# Machine-learning estimates for possibly hypothetical materials (not first-principles results)

Mg6Y5 (C2/m)
functional: ML-r2SCAN
ωp: 2.61 eV

Y3AsSe2 (P-3m1)
functional: ML-r²SCAN+rVV10
ωp: 5.09 eV

Ba2PtSi (R3m)
functional: ML-r2SCAN
ħω_p (r²SCAN): 2.63 eV

BeBaSi (Pmmm)
functional: ML-r2SCAN
ωp: 2.10 eV

Mg2IrTi2 (P4/mbm)
functional: ML-r2SCAN
ωp: 2.49 eV

Ga3CoZr2 (P63/mmc)
functional: ML-r2SCAN
ωp: 2.26 eV

ZrAl14Sc (P4/mmm)
functional: ML-r2SCAN
ωp: 5.40 eV

YIn2Se4 (R-3m)
functional: ML-r2SCAN
ħω_p (r²SCAN): 2.51 eV

Mo4Ni2Ga2Al9YGd2 (Cmcm)
functional: ML-r2SCAN
ωp: 2.43 eV

Ga2ZnPt4Mg (R-3m)
functional: ML-r2SCAN
ωp: 7.05 eV

Pt4RuPdV2Pr4 (Pm)
functional: ML-r2SCAN
ωp: 2.13 eV

ZrCrTa2 (P4/mmm)
functional: ML-r2SCAN
ωp: 5.01 eV

YZr5In7 (Im-3)
functional: ML-r2SCAN
ωp: 2.80 eV

In5Al4Sc (P4/mmm)
functional: ML-r2SCAN
ωp: 6.92 eV

Zn2RuMgY4 (R-3m)
functional: ML-r2SCAN
ωp: 3.26 eV

NbZr6N8 (Cm)
functional: ML-r²SCAN, from the Fermi surface
average plasma frequency: 4.14 eV

Rh4TiSc3 (P4/mmm)
functional: ML-r2SCAN
ωp: 4.29 eV

LaIrPd (Imma)
functional: ML-r2SCAN
ωp: 3.45 eV

RhW3B3 (Cmcm)
functional: ML-r2SCAN
ωp: 3.86 eV

Cu2Mn2CaC (P4/mmm)
functional: ML-r2SCAN
ωp: 2.76 eV

Sc5Ag6 (Immm)
functional: ML-r2SCAN
ωp: 3.26 eV

Sn6Cu7In3NbEr (P3m1)
functional: ML-r2SCAN
ωp: 3.24 eV

Ni9CeSi4 (I4/mcm)
functional: ML-r2SCAN
ωp: 2.22 eV

Ni4Al3 (R-3)
functional: ML-r2SCAN
ωp: 4.46 eV

RuIr2O7 (C2221)
functional: ML-r2SCAN
ωp: 1.89 eV

AlTi7ZrHf2C8 (Amm2)
functional: ML-r2SCAN
ωp: 2.82 eV

Ga3NiO3 (P321)
functional: ML-r2SCAN
ωp: 2.76 eV

Pt32Ag8Al21Mg3Ba16 (R3m)
functional: ML-r2SCAN
ωp: 2.64 eV

Ba3Sr4In (P4/mmm)
functional: ML-r2SCAN
ωp: 1.76 eV

In4Pd2MgAg (Amm2)
functional: ML-r2SCAN
ωp: 5.97 eV

Mg3Zr4Ga4Cu5Sn2 (P4/mmm)
functional: ML-r2SCAN
ωp: 3.39 eV

ZrRh6Al5 (Cmmm)
functional: ML-r2SCAN
ωp: 3.84 eV